{"formula": "Mg5Pd4Ga", "sg": "P4/mmm", "xc": "ML-r2SCAN", "predicted band gap Eg [eV]": 0.00}
{"formula": "Rb2SiS3", "sg": "C2/m", "xc": "ML-r2SCAN+rVV10", "predicted band gap Eg [eV]": 3.26}
{"formula": "monoclinic BiFeGa4S10", "sg": "P2/m", "xc": "ML-r2SCAN+rVV10", "predicted band gap Eg [eV]": 0.09}
{"formula": "double perovskite strontium magnesium molybdate", "sg": "P21/c", "xc": "ML-PBEsol", "predicted band gap Eg [eV]": 2.21}